Estimated by a model fitted to DFT

silicon, pair made of substitutional Sb and substitutional Mn (SbSi–MnSi)
functional: estimated HSE06 hybrid DFT
binding energy of the complex (positive = bound) for Mn_Si (q = 0) + Sb_Si (q = +1) -> (Mn_Si–Sb_Si) (q = +1): 0.32 eV

α-quartz silica, interstitial vanadium diffusion, charge state +3
functional: ML-estimated r2SCAN meta-GGA
migration barrier: 0.56 eV

baddeleyite (zirconia), pair made of Cu at an interstitial site and a substitutional Mn impurity at the Zr site (Cu_i–Mn_Zr)
functional: estimated HSE06 hybrid DFT
binding energy of the complex (positive = bound) for neutral defects: 4.01 eV

h-BN (space group P63/mmc), Ta on B's site next to interstitial Cr
functional: estimated HSE06 hybrid DFT
binding energy of the complex (positive = bound) for Ta_B (q = +2) + Cr_i (q = +1) -> (Ta_B–Cr_i) (q = +3): -0.8 eV

alpha-alumina, pair made of H at an interstitial site and a substitutional Ni impurity at the Al site (H_i–Ni_Al)
functional: ML-HSE06 hybrid DFT
binding energy of the complex (positive = bound) for Fermi energy at the conduction band edge: -0.33 eV

LaAlO3 (space group R-3c), Au migration by the interstitial mechanism, rhombohedral, charge +2
functional: surrogate r2SCAN meta-GGA
migration barrier: 1.87 eV

4H-silicon carbide, pair made of O at an interstitial site and a substitutional Sb impurity at the C site (O_i–Sb_C)
functional: estimated HSE06 hybrid DFT
remark: shallow levels aren't counted
(+/3+) transition level above the valence band: 0.21 eV

ferroelectric orthorhombic hafnium oxide, pair made of a Hf vacancy defect and a substitutional Y impurity at the Hf site (VHf–YHf)
functional: estimated HSE06 hybrid DFT
remark: shallow levels aren't counted
(5-/3-) transition level above the valence band: 2.18 eV

magnesium oxide, diffusion of the Ti_Mg-Vac_Mg complex, charge state -2
functional: estimated HSE06 hybrid DFT
migration barrier: 2.51 eV

β-gallium oxide, pair made of a substitutional Cd impurity at the Ga site and a substitutional B impurity at the Ga site (CdGa–BGa)
functional: estimated HSE06 hybrid DFT
binding energy of the complex (positive = bound) for B_Ga (q = 0) + Cd_Ga (q = -1) -> (B_Ga–Cd_Ga) (q = -1): 0.29 eV

gallium nitride, pair made of a substitutional Y impurity at the Ga site and a substitutional Fe impurity at the Ga site (YGa–FeGa)
functional: ML-HSE06 hybrid DFT
binding energy of the complex (positive = bound) for Fe_Ga (q = -1) + Y_Ga (q = 0) -> (Fe_Ga–Y_Ga) (q = -1): 0.13 eV

aluminum arsenide, pair made of Ni at an interstitial site and a substitutional Ag impurity at the Al site (Ni_i–Ag_Al)
functional: surrogate HSE06 hybrid DFT
binding energy of the complex (positive = bound) for Ag_Al (q = -1) + Ni_i (q = 0) -> (Ag_Al–Ni_i) (q = -1): 0.67 eV

zinc-blende GaP (space group F-43m), Ba on Ga's site next to Sn on Ga's site
functional: estimated HSE06 hybrid DFT
binding energy of the complex (positive = bound) for Ba_Ga (q = -1) + Sn_Ga (q = +1) -> (Ba_Ga–Sn_Ga) (q = 0): 0.34 eV

carbon (space group Fd-3m, no. 227), pair made of Cu at an interstitial site and substitutional Te (Cu_i–Te_C)
functional: ML-HSE06 hybrid DFT
binding energy of the complex (positive = bound) for Fermi energy at the valence band edge: -2.01 eV

2H-tungsten disulfide, pair made of a substitutional Lu impurity at the W site and a substitutional Ga impurity at the W site (LuW–GaW)
functional: surrogate HSE06 hybrid DFT
remark: shallow levels aren't counted
(3-/2-) triple acceptor level above the valence band: 1.07 eV

aluminum nitride, pair made of a substitutional Te impurity at the N site and a substitutional Te impurity at the N site (TeN–TeN)
functional: surrogate HSE06 hybrid DFT
binding energy of the complex (positive = bound) for Te_N (q = +2) + Te_N (q = +2) -> (Te_N–Te_N) (q = +4): -0.78 eV

bixbyite indium oxide (space group Ia-3, no. 206), pair made of a native O interstitial and Mn at an interstitial site (O_i–Mn_i)
functional: estimated HSE06 hybrid DFT
binding energy of the complex (positive = bound) for Mn_i (q = 0) + O_i (q = 0) -> (Mn_i–O_i) (q = 0): 1.74 eV

zinc-blende GaAs (space group F-43m), B on Ga's site next to interstitial Cr
functional: ML-HSE06 hybrid DFT
remark: shallow levels aren't counted
(+/2+) double donor level above the valence band: 0.1 eV